{"formula": "Fr3BaSc2U2S12", "sg": "Cc", "xc": "ML-r²SCAN+rVV10", "hole effective mass mh* [m₀]": 2.70}
{"formula": "monoclinic K2Fe2O3", "sg": "P21/c, No. 14", "xc": "ML-r²SCAN+U", "hole effective mass mh* [m₀]": 6.8}
{"formula": "KTl2Sc3F12", "sg": "P-1", "xc": "ML-DFT (r2SCAN)", "hole effective mass mh* [m₀]": 8.5}
{"formula": "monoclinic Sr2NiHg2WO7", "sg": "Cm, No. 8", "xc": "ML-r²SCAN+rVV10, averaged at 300 K", "mean hole effective mass mh* [m₀]": 1.30}
{"formula": "CeOI", "sg": "P4/nmm", "xc": "ML-r²SCAN+rVV10", "hole effective mass mh* [m₀]": 24.6}
{"formula": "monoclinic Zr2Rh2BiSb", "sg": "Pm, No. 6", "xc": "ML-DFT (r2SCAN)", "hole effective mass mh* [m₀]": 0.64}
{"formula": "orthorhombic BeB2O4", "sg": "Immm, No. 71", "xc": "ML-DFT (r2SCAN)", "hole effective mass mh* [m₀]": 1.44}
{"formula": "orthorhombic HfNAt", "sg": "Pmmn, No. 59", "xc": "ML-r²SCAN, averaged at 300 K, over all directions", "mean hole effective mass mh* [m₀]": 0.40}
{"formula": "hexagonal Y2SiSe6", "sg": "P63/m, No. 176", "xc": "ML-r²SCAN+rVV10", "hole effective mass mh* [m₀]": 1.59}
{"formula": "monoclinic Be2GeF8", "sg": "C2/m, No. 12", "xc": "ML-DFT (r2SCAN)", "hole effective mass mh* [m₀]": 10.8}
{"formula": "orthorhombic PbTa2O6 (lead metatantalate)", "sg": "Pnma, No. 62", "xc": "ML-DFT (r2SCAN)", "hole effective mass mh* [m₀]": 2.29}
{"formula": "Rb3Au3Cl8", "sg": "C2/c", "xc": "ML-r²SCAN+rVV10", "hole effective mass mh* [m₀]": 0.58}
{"formula": "monoclinic YPbF7", "sg": "P21, No. 4", "xc": "ML-DFT (r2SCAN)", "hole effective mass mh* [m₀]": 15.5}
{"formula": "YCu2ScO2Se2", "sg": "P4mm", "xc": "ML-DFT (r2SCAN)", "hole effective mass mh* [m₀]": 0.86}
{"formula": "monoclinic Sc2S3 (discandium trisulfide)", "sg": "C2/m, No. 12", "xc": "ML-DFT (r2SCAN)", "hole effective mass mh* [m₀]": 0.72}
{"formula": "hexagonal Rb2Bi2USe6", "sg": "P63mc, No. 186", "xc": "ML-r²SCAN+rVV10", "hole effective mass mh* [m₀]": 7.9}
{"formula": "C16H10HgN4S4", "sg": "C2", "xc": "ML-r²SCAN+rVV10", "hole effective mass mh* [m₀]": 6.6}
{"formula": "monoclinic Ba2Sr2Sb2Se", "sg": "Pm, No. 6", "xc": "ML-HSE06 with spin-orbit coupling where it matters, averaged at 300 K, over all directions", "HSE06 mean hole effective mass mh* [m₀]": 0.52}
{"formula": "NaBi(NO3)F3", "sg": "P21/c", "xc": "ML-DFT (r2SCAN)", "hole effective mass mh* [m₀]": 5.4}
{"formula": "monoclinic K2SbBr5", "sg": "C2, No. 5", "xc": "ML-r²SCAN+rVV10", "hole effective mass mh* [m₀]": 1.25}
{"formula": "trigonal Ba3As2S8", "sg": "P-3m1, No. 164", "xc": "ML-r²SCAN+rVV10", "hole effective mass mh* [m₀]": 0.84}
{"formula": "monoclinic Mg2AgF8", "sg": "Cm, No. 8", "xc": "ML-DFT (r2SCAN)", "hole effective mass mh* [m₀]": 9.0}
{"formula": "triclinic Na4PuO4(OH)3·2H2O", "sg": "P-1, No. 2", "xc": "ML-DFT (r2SCAN)", "hole effective mass mh* [m₀]": 18.1}
{"formula": "monoclinic CaCr2SnI5F7", "sg": "C2/c, No. 15", "xc": "ML-r²SCAN+U", "hole effective mass mh* [m₀]": 1.29}